Estimates, from a fitted model

# ML-estimated band gap [eV]; ML-estimated static dielectric constant; ML-estimated highest zone-centre phonon frequency [cm⁻¹]; ML-estimated melting point T_m [K]; ML-estimated Debye temperature Θ_D [K]
Na2In2SnS6: 2.65 10 380 966 200
scandium yttrium sulfide (Sc₂.₉₉Y₀.₀₁S₅): 2.17 17 380 1868 410
Si₀.₉₅Ge₀.₀₅O₂: 8.18 4.6 1200 1428 570
AgYSi₀.₉₄Re₀.₀₆S₄ (space group P2₁/c, #14): 2.39 12 550 1346 280
Cu₁.₆Mn₁.₂₅Ge₀.₀₇₈₄Sn₀.₉₀₁₆Se₄: 1.30 12 250 1056 220
scandium silver sulfide (ScAgS₂): 2.07 18 340 1510 260
K2NiSe10: 1.34 11 290 702 170
holmium hafnium oxide (Ho₂HfO₅): 5.32 13 740 2699 400
cadmium zinc selenide (Cd₀.₂₁Zn₀.₇₉Se) (space group F4̄3m, #216): 2.34 9 220 1554 250
Cs₂NaIBr₂: 5.69 6.7 140 809 130
potassium sodium gold fluoride (K₀.₉Na₀.₁AuF₆): 3.03 5.1 590 552 190
MoZnP₂O₇: 3.00 7.7 1200 1229 430
cesium copper bismuth chloride (Cs₃Cu₃BiCl₁₂): 1.91 7.2 350 670 150
ZrFe2O4: 2.02 16 700 1843 440
Li₀.₉₄Ca₀.₀₆YTl₂H₆: 2.19 20 1300 775 230
potassium palladium sulfide (K₈PdS₆): 1.50 7.3 340 1025 240
MnSi0.03S4Cu2Ge0.97: 2.25 10 420 1170 310
Pb0.79Ge0.21Se: 0.31 180 79 1133 170
Si0.9Sn0.1: 0.88 13 510 1342 500
COBr2 (space group P21/c): 4.49 3.7 1600 256 130
Zr₀.₂₈P₁.₇₂N₃.₀₃O₀.₁₂: 4.47 11 1400 1616 690
potassium rubidium bromide (K₀.₉₆Rb₀.₀₄Br): 7.15 4.8 120 969 170
K₂PtCl₃.₈O₀.₂: 1.97 5.5 410 735 170
SrBiI0.03Br0.97O2: 3.35 14 550 1334 210
Ba₄Al₂Te₂S₅: 2.77 11 470 1519 220
NaInSi₂S₆: 2.91 10 600 1104 270
Nd2KAgS4: 2.21 14 280 1502 250
Mn₀.₂₂Zn₀.₇₈SiN₂: 3.95 10 970 1825 680
ZrCd₃Se₂Cl₆: 2.90 12 300 882 180
BaAg₂GeS₃.₂Se₀.₈: 1.93 12 400 1185 200
SrZnGeS₄ (space group Ama2, #40): 3.44 9 440 1313 290
scandium manganese thallium oxide (Sc₂MnTl₂O₆): 1.85 24 680 1523 320